# ML estimates for known or invented materials (not calculations)

Formula  Method  Remark  Result
Si17Se20S63 glass (at.%)  ML-r2SCAN+D3  a learned potential made the glass  estimated band gap Eg excluding band-tail states 2.35 eV
amorphous Se72Ta20Ti8 oxynitride with 21% N  ML-HSE06 hybrid DFT  a learned potential made the glass  estimated band gap Eg including band-tail states 3.20 eV
amorphous Si19.5Ta10.2Sc2.2O68  ML-HSE06 hybrid DFT  a learned potential made the glass  estimated band gap Eg including band-tail states 5.15 eV
As48Se12S40 glass (at.%)  ML-r2SCAN+D3  a learned potential made the glass  estimated band gap Eg excluding band-tail states 1.86 eV
amorphous Si86Sr10Ta4 oxide  ML-HSE06 hybrid DFT  a learned potential made the glass  estimated band gap Eg including band-tail states 5.44 eV
amorphous As47Sb10Se43  ML-r2SCAN+D3  a learned potential made the glass  estimated band gap Eg excluding band-tail states 1.50 eV
amorphous Si37Al38Y25 oxynitride with 15% N  ML-HSE06 hybrid DFT  a learned potential made the glass  estimated band gap Eg including band-tail states 4.68 eV
(SiO2)0.851(Ta2O5)0.115(La2O3)0.034 glass  ML-HSE06 hybrid DFT  a learned potential made the glass  estimated band gap Eg including band-tail states 5.36 eV